Rough figures, taken from calculations and perturbed at random

Compound & Symmetry & Case & Theory & Result \\
\hline
wurtzite GaN & P6₃mc & lithium replacing gallium complexed with manganese replacing gallium (Li_Ga–Mn_Ga) & approximate DFT-HSE06 & binding energy (positive if they attract) (Li_Ga(-1) + Mn_Ga(0) → Li_Ga–Mn_Ga(-1)) 0.96 eV \\
alpha-quartz SiO₂ & - & phosphorus replacing silicon complexed with a native oxygen interstitial (P_Si–Oᵢ) & approximate DFT-HSE06 & binding energy (positive if they attract) (P_Si(+1) + O_i(0) → P_Si–O_i(+1)) 0.13 eV \\
alpha-Al2O3 & R-3c & Ca on Al's site next to Cl on O's site & approximate DFT-HSE06 & binding energy (positive if they attract) (Ca_Al(-1) + Cl_O(+1) → Ca_Al–Cl_O(0)) 0.95 eV \\
monoclinic HfO₂ & P2₁/c & niobium replacing hafnium complexed with silicon replacing hafnium (Nb_Hf–Si_Hf) & approximate DFT-HSE06 & binding energy (positive if they attract) (Nb_Hf(-1) + Si_Hf(-1) → Nb_Hf–Si_Hf(-2)) 0.59 eV \\
monoclinic ZrO₂ & P2₁/c & lanthanum replacing zirconium complexed with titanium replacing zirconium (La_Zr–Ti_Zr) & approximate DFT-HSE06 & binding energy (positive if they attract) (La_Zr(-1) + Ti_Zr(0) → La_Zr–Ti_Zr(-1)) 0.7 eV \\
cubic Y2O3 & Ia-3 & Hf on Y's site next to interstitial H & approximate DFT-HSE06 & binding energy (positive if they attract) (Hf_Y(0) + H_i(-1) → Hf_Y–H_i(-1)) 0.22 eV \\
ordered Hf₀.₅Zr₀.₅O₂ & Pc & lanthanum replacing hafnium complexed with an interstitial hydrogen atom (La_Hf–Hᵢ), alloy with ordered site occupancy & approximate DFT-HSE06 & binding energy (positive if they attract) (La_Hf(0) + H_i(+1) → La_Hf–H_i(+1)) 0.01 eV \\